Machine-learning estimates, not calculations

cubic strontium fluoride (110) on rhombohedral KSmS2(10-14) by surrogate r²SCAN+rVV10 => interfacial work of separation 0.79 J/m2
orthorhombic Pd7Se4(110) on trigonal MgAl2C2(10-11) by surrogate r²SCAN+rVV10 (remark: this method failed a lab check: work of separation) => interfacial work of separation 1.9 J/m2
Be(0001) on Pd-ended PdCoO2(0001) (delafossite structure) by surrogate r²SCAN+rVV10 (remark: this method has passed no lab check, and failed one on pairs that react) => interfacial work of separation 5.49 J/m2
MgCu2-type YPt2(111) on tetragonal cadmium diarsenide (100) by surrogate r²SCAN+rVV10 (remark: this method failed a lab check: work of separation) => interfacial work of separation 2.37 J/m2
orthorhombic AuSn4(010) on rhombohedral LiRhO2(10-14) by surrogate r²SCAN+rVV10 (remark: this method failed a lab check: work of separation) => interfacial work of separation 1.39 J/m2
P-6m2 NbN(10-10) on Fdd2 Y3Ge5(001) by surrogate r²SCAN+rVV10 => interfacial work of separation 1.45 J/m2
tetragonal chromium dioxide (100) on NaCl-type indium monotelluride (111) by surrogate r²SCAN+rVV10 => interfacial work of separation 1.14 J/m2
trigonal selenium(10-10) on cubic aluminum arsenide (110) by surrogate r²SCAN+rVV10 => interfacial work of separation 0.58 J/m2